ML-r2SCAN+U+rVV10 predicts that MnPuOP5·4H2O (#4) has a predicted energy gap of 0.91 eV.
ML-r2SCAN gives Nd3O4F (#12) (remark: 4f levels left out) a predicted energy gap of 4.36 eV.
ML-r2SCAN predicts that RhMn2Be (#123) has a predicted energy gap of 0.00 eV.
ML-r2SCAN+rVV10 predicts that C16H13FO3Se (#2) has a predicted energy gap of 3.05 eV.
ML-r2SCAN predicts that RuAgSi2 (C2/m) has a predicted energy gap of 0.00 eV.
ML-r2SCAN predicts that Ti5Ga4Pt (#123) has a predicted energy gap of 0.00 eV.
ML-r2SCAN gives MgRhCuSn (#216) a predicted energy gap of 0.00 eV.
ML-r2SCAN+rVV10 predicts that Ag8BiSb7Se14S2 (#14) has a predicted energy gap of 0.79 eV.
ML-r2SCAN gives Mn5P4 (I4/m) a predicted energy gap of 0.00 eV.
ML-r2SCAN gives Ba4Zn3Ga (Pmm2) a predicted energy gap of 0.00 eV.
ML-r2SCAN predicts that Re8RhCu (#119) has a predicted energy gap of 0.00 eV.
ML-r2SCAN predicts that ScNi2Pt (#123) has a predicted energy gap of 0.00 eV.
ML-r2SCAN+rVV10 gives SrCe3Te4 (#65) a predicted energy gap of 0.00 eV.
ML-rev-vdW-DF2 predicts that MgSc6UFe2N10 (#1) has a predicted energy gap of 0.00 eV.
ML-r2SCAN predicts that Ba2NiGe7 (Pmmn) has a predicted energy gap of 0.00 eV.
ML-r2SCAN gives Sr3ZnCo2SO10 (P1) a predicted energy gap of 0.71 eV.